Estimates, from a fitted model

# ML-estimated refractive index; ML-estimated band gap [eV]; ML-estimated nanoindentation hardness [GPa]; ML-estimated formation enthalpy per atom [eV/atom]; ML-estimated T_m [K]
AgH$_2$AsO$_4$ (#122): 1.70 3.4 1.89 -1.07 670
Ca(HS)2: 1.85 4.6 1.42 -1.09 847
(BrO4)2PdCl4: 1.90 2.3 1.17 -0.18 325
Gd$_2$TeSe$_2$: 3.02 1.6 2.07 -1.95 1806
HO$_8$RhS$_2$: 1.88 2.7 6.2 -1.27 795
Ce2SiO5: 1.86 3.4 8.2 -3.68 2279
cerium dysprosium oxide Ce$_{1.2}$Dy$_{0.8}$O$_3$: 2.02 2.7 7.9 -3.86 2516
BaCl$_2$H$_{12}$O$_6$: 1.54 6.6 0.69 -1.31 538
K$_2$Na$_{12}$SrS$_2$O$_{14}$: 1.54 4.4 2.22 -1.99 1144
Rb$_2$Co$_2$Se$_3$O$_{12}$: 1.68 3.4 2.87 -1.24 1012
Na$_2$MgH$_{12}$S$_2$O$_{14}$: 1.47 7.1 1.26 -1.49 614
Na2HgS2: 2.18 2.5 0.80 -0.88 933
Rb3AlCl6: 1.56 6.6 0.76 -2.18 813
lithium aluminum hydride Li$_5$Al$_3$H$_{14}$: 1.81 4.7 2.84 -0.22 607
iron titanium oxide Fe$_{2.83}$Ti$_{0.17}$O$_4$: 2.54 1.6 7.7 -1.77 1669
K$_3$MnTe$_2$I$_3$O$_{17}$: 1.90 2.3 2.76 -1.18 918
AlP$_{0.01}$As$_{0.99}$O$_4$ (#141): 1.59 6.2 6.3 -2.30 1197
Ca2CuP2(H2O5)2 (P-1): 1.65 3.6 5.1 -2.20 1108
Sr$_3$N$_{0.92}$O$_{0.06}$Sb$_{0.4}$Bi$_{0.6}$: 3.15 0.9 3.22 -1.11 1712
Cs2RbLuCl6: 1.58 7.1 0.56 -2.49 1153
Ba$_3$CuPtSO$_9$: 1.97 2.2 5.6 -2.15 1524
Cu1.88Mn0.74Fe0.38Ca0.1B0.9O5 (P21/c): 2.40 1.4 8.1 -1.67 1302
H$_8$PdN$_2$Cl$_{3.25}$F$_{0.75}$: 1.70 2.5 1.21 -0.70 483
Cs$_2$Co$_2$Se$_3$O$_{12}$: 1.68 3.5 2.93 -1.25 1010